Properties predicted by machine learning for materials that may not exist (not simulated directly):

Calculations on Ca3Pt6SiB2 [R-3m] with ML-r2SCAN meta-GGA yield a bulk modulus B of 152 GPa.
With ML-r2SCAN+U, we obtain for Ca7YbF16 [C2, monoclinic] a net spin moment of 0.021 μ_B/atom.